gallium vanadate(11-2) surface (#12), from the bulk band edges
functional: ML-DFT-HSE06
ionization potential: 8.4 eV

NbRh3 (110)/SiSe2 (010)
functional: ML-r2SCAN+rVV10 with HSE06 band edges
remark: this method failed a lab check
electron barrier: 1.3 eV

B4O5S (#5)
functional: ML-DFT-HSE06
electronic permittivity: 2.7

PbZrO3/Ba0.5Sr0.5HfO3 on PbZr0.5Ti0.5O3(001)
functional: an ML model of a dielectric-dependent hybrid + SOC
remark: this method failed a lab check
hole barrier from the first layer into the second: 1.2 eV

RhCs3O3 (#63), substitutional vanadium on the rhodium site
functional: ML-r2SCAN with HSE06 band edges
remark: further charges may be stable
transition level above valence band (+1/0): 1.6 eV

V9Cr2Hf (#160)
functional: ML-DFT-r2SCAN
formation energy: 0.1 eV/atom

Sr2TaN3 (C2/c)
functional: ML-DFT-r2SCAN
mean linear thermal expansion at 300 K: 10 ppm/K

Mo4ZrNa4O16 (#88), sodium vacancy (Vac(Na)) diffusion, ion charge: 2, path: the easiest
functional: ML-r2SCAN on a learned potential's paths
migration barrier: 0.9 eV